Surrogate-model predictions for possibly hypothetical materials

At the ML-r2SCAN+U+rVV10 level, triclinic MgO(121) surface [P-1] shows an ionization energy of 5.40 eV.

At the ML-r2SCAN meta-GGA level, rhombohedral Tl3LaSe3(01-12) surface [R-3] shows an ionization energy of 4.63 eV.

According to ML-r2SCAN meta-GGA, orthorhombic Sr4FeWO8(100) surface [Cmmm] has an ionization energy of 2.06 eV.

According to ML-r2SCAN+U, orthorhombic CuZrO3(001) surface [Pmma] has an ionization energy of 6.63 eV.

According to ML-r2SCAN+rVV10, cubic ScN(110) surface [F-43m] has an ionization energy of 3.88 eV.

At the ML-r2SCAN+rVV10 level, rhombohedral K6LiSc14As7S14(11-26) surface [R-3] shows an ionization energy of 4.16 eV.

At the ML-r2SCAN+rVV10 level, tetragonal LiGa2PSe2(001) surface [I-4m2] shows an ionization energy of 3.98 eV.

According to ML-r2SCAN meta-GGA, orthorhombic CsTeBi(010) surface [Cmc2_1] has an ionization energy of 3.01 eV.

At the ML-r2SCAN meta-GGA level, orthorhombic Mg3(PO4)2(100) surface [Cmce] shows an ionization energy of 7.42 eV.

According to ML-r2SCAN meta-GGA, tetragonal TlPb2BiO4(112) surface [P4mm] has an ionization energy of 4.55 eV.

According to ML-r2SCAN meta-GGA, the (121) surface of SrPbO3 [Pnma] has an ionization energy of 6.38 eV.

According to ML-r2SCAN+rVV10, rhombohedral Sr6Te2SeI6(01-15) surface [R-3m] has an ionization energy of 5.29 eV.

According to ML-r2SCAN+U+rVV10, triclinic Cu2V2O7(001) surface [P-1] has an ionization energy of 7.51 eV.

According to ML-r2SCAN+rVV10, tetragonal Ca3TiCu5O10(110) surface [P4_322] has an ionization energy of 4.69 eV.

According to ML-r2SCAN meta-GGA, monoclinic La6CuO12(010) surface [Cm] has an ionization energy of 4.48 eV.

At the ML-r2SCAN meta-GGA level, monoclinic Zn2Ni3O8(100) surface [C2/m] shows an ionization energy of 6.90 eV.